YFe3Si2(20-21) surface [P6/mmm]; ML-DFT-r2SCAN; work function 3.84 eV
PdPt5(0001) surface [P-3m1]; ML-DFT-r2SCAN; work function 5.54 eV
Ru2TiIn(100) surface [I4/mmm]; ML-r²SCAN+rVV10; work function 4.48 eV
Pd3AuSn [C2/c], (20-1) surface; ML-DFT-r2SCAN; work function 4.80 eV
Ba2MgGa3(111) surface [Cm]; ML-DFT-r2SCAN; work function 2.37 eV
Hf2SiN(10-11) surface [P6_3/mmc]; ML-DFT-r2SCAN; work function 3.85 eV
Co2GaB(10-11) surface [P-3m1]; ML-DFT-r2SCAN; work function 4.71 eV
Ba2Rh2Zn [R-3m], (10-11) surface; ML-DFT-r2SCAN; work function 2.32 eV
Ag12S9Br2Cl(100) surface [P-1]; ML-DFT-r2SCAN; work function 5.74 eV
Sr6RhSb2(11-21) surface [P-62m]; ML-r²SCAN+rVV10; work function 2.59 eV
PdGa8 [I4/mmm], (103) surface; ML-DFT-r2SCAN; work function 4.26 eV
In7Sb16TeSe33(0001) surface [R-3m]; ML-optB88-vdW; work function 5.45 eV